Surrogate-model predictions

{"compound": "ordered Hf0.5Zr0.5O2", "space_group": "Pc, No. 7", "system": "Sc_{Zr}-Ti_{Zr} associate, an ordered alloy", "method": "ML-predicted DFT-HSE06", "remark": "shallow levels aren't counted", "ε(0/-) − E_v [eV]": 0.77}
{"compound": "monoclinic HfO2", "space_group": "P21/c, No. 14", "system": "Li_{i}-Li_{i} associate", "method": "ML-DFT-HSE06", "remark": "shallow levels aren't counted", "ε(2+/0) − E_v [eV]": 4.99}
{"compound": "HfSiO4", "space_group": "I41/amd", "system": "Ba on Si's site next to a vacancy of Hf", "method": "ML-estimated DFT-HSE06", "remark": "shallow levels aren't counted", "ε(4-/5-) − E_v [eV]": 4.12}
{"compound": "wurtzite AlN", "space_group": "P63mc, No. 186", "system": "Ca_{Al}-N_{i} associate", "method": "ML-estimated DFT-HSE06", "remark": "shallow levels aren't counted", "ε(2+/+) − E_v [eV]": 1.05}
{"compound": "Si2N2O", "space_group": "Cmc21", "system": "B on Si's site next to S on N's site", "method": "ML-estimated DFT-HSE06", "remark": "shallow levels aren't counted", "ε(0/2-) − E_v [eV]": 6.02}
{"compound": "4H-SiC", "system": "Al_{C}-B_{C} associate", "method": "ML-DFT-HSE06", "remark": "shallow levels aren't counted", "ε(-/2-) − E_v [eV]": 2.27}
{"compound": "bixbyite In2O3", "space_group": "Ia-3", "system": "Sn on In's site next to interstitial Mn", "method": "ML-DFT-HSE06", "remark": "shallow levels aren't counted", "ε(4+/3+) − E_v [eV]": 0.92}
{"compound": "alpha-Al2O3", "space_group": "R-3c, No. 167", "system": "Cl_{O}-Re_{Al} associate", "method": "ML-DFT-HSE06", "remark": "shallow levels aren't counted", "ε(+/0) − E_v [eV]": 5.81}
{"compound": "anatase TiO2", "space_group": "I41/amd", "system": "Ag on Ti's site next to interstitial Na", "method": "ML-estimated DFT-HSE06", "remark": "shallow levels aren't counted", "ε(2+/+) − E_v [eV]": 0.65}
{"compound": "diamond cubic Si", "space_group": "Fd-3m, No. 227", "system": "F_{Si}-Se_{Si} associate", "method": "ML-estimated DFT-HSE06", "remark": "shallow levels aren't counted", "ε(0/-) − E_v [eV]": 1.12}
{"compound": "rutile SnO2", "system": "Y_{Sn}-Na_{i} associate", "method": "ML-DFT-HSE06", "remark": "shallow levels aren't counted", "ε(+/0) − E_v [eV]": 0.4}
{"compound": "ZrSiO4", "space_group": "I41/amd, No. 141", "system": "Al_{Si}-Na_{Si} associate", "method": "ML-DFT-HSE06", "remark": "shallow levels aren't counted", "ε(-/2-) − E_v [eV]": 1.76}
{"compound": "monoclinic Ga2O3", "system": "S_{O}-Cl_{i} associate", "method": "ML-estimated DFT-HSE06", "remark": "shallow levels aren't counted", "ε(3+/+) − E_v [eV]": 1.41}
{"compound": "low quartz (SiO2)", "system": "Sn_{Si}-Te_{O} associate", "method": "ML-DFT-HSE06", "remark": "shallow levels aren't counted", "ε(0/-) − E_v [eV]": 5.97}